Surrogate-model predictions

formula	theory	remark	ideal work of separation [J/m²]
WC(10-10) on top of MgBe2N2(0001)	ML-estimated r2SCAN+rVV10	this method failed a lab check: work of separation	0.8
K2Te(110) on top of AlGaAs2(100) [zincblende (110)]	ML-estimated r2SCAN+rVV10	-	0.6
R-3c Zr3O(10-11) on Pmmn TaNi3(010)	ML-estimated r2SCAN+rVV10	-	4.5
Nb(110) on Na2O(110) (antifluorite structure)	ML-estimated r2SCAN+rVV10	this method failed a lab check: a work of adhesion's change between two substrates	1.7
Ta4N5(100) on top of LaOF(101)	ML-estimated r2SCAN+rVV10	this method failed a lab check: work of separation	1.9
Pt(111) on top of MgPdF6(01-12)	ML-estimated r2SCAN+rVV10	this method failed a lab check: work of separation	1
Ba2Nb5O9(001) on top of tetragonal ZrO2(001)	ML-estimated r2SCAN+rVV10	this method failed a lab check: work of separation	1.4
Ir2P(110) on top of C-type Pr2O3(110)	ML-estimated r2SCAN+rVV10	this method failed a lab check: work of separation	2
Sn(100) on top of hexagonal La(0001)	ML-estimated r2SCAN+rVV10	-	2.3
CaTe(100) on top of BAsO4(100)	ML-estimated r2SCAN+rVV10	-	0.5
Fm-3m Ac(111) on P61 In2Se3(10-10)	ML-estimated r2SCAN+rVV10	this method failed a lab check: work of separation	2
Pt(111)/LaInO3(010) interface	ML-estimated r2SCAN+rVV10	this method failed a lab check: a work of adhesion's change between two substrates	2
TaRu(110) on top of ScTe(10-10)	ML-estimated r2SCAN+rVV10	-	1.7
PdCoO2(0001) on top of HoTl(110)	ML-estimated r2SCAN+rVV10	-	4.7
CaTi2O4(021) on top of Ti2N(210)	ML-estimated r2SCAN+rVV10	-	3.8
PtIn2(110) on top of rhombohedral LaAlO3(10-14)	ML-estimated r2SCAN+rVV10	this method failed a lab check: work of separation	0.9
TiB(101) on top of RuAl(100)	ML-estimated r2SCAN+rVV10	-	6.5
Ti2GaN(0001) on top of BeSiN2(010)	ML-estimated r2SCAN+rVV10	this method failed a lab check: work of separation	3.5
Nb(110) on CaSnO3(001) (orthorhombic perovskite structure)	ML-estimated r2SCAN+rVV10	this method failed a lab check: a work of adhesion's change between two substrates	3.8
I4/mmm TiAl3(101) on Pm-3m LaZn(111)	ML-estimated r2SCAN+rVV10	-	2.8
Re(0001) on Al2O3(11−20) (corundum structure)	ML-estimated r2SCAN+rVV10	this method failed a lab check: a work of adhesion's change between two substrates	1.6
BeTe(111)A on top of Be2C(111)	ML-estimated r2SCAN+rVV10	-	0.5
HfSi(110) on top of Pt5Se4(001)	ML-estimated r2SCAN+rVV10	-	1.9
ScB2(10-11) on top of NbRu(111)	ML-estimated r2SCAN+rVV10	-	4